Surrogate-model predictions

1. monoclinic HfO2 (P21/c), N on O's site next to interstitial Na: ML-estimated HSE06 pair binding energy for (N_{O}-Naᵢ)⁰ formed from N_{O}⁻ + Naᵢ⁺ (> 0 is attractive) 0.37 eV
2. theta-alumina, As-Co pair (As_{O}–Coᵢ): surrogate HSE06 pair binding energy for neutral pair from neutral constituents (> 0 is attractive) 3.42 eV
3. β-gallium oxide, P-H pair (P_{O}–Hᵢ): ML-predicted HSE06 pair binding energy for neutral pair from neutral constituents (> 0 is attractive) 2.56 eV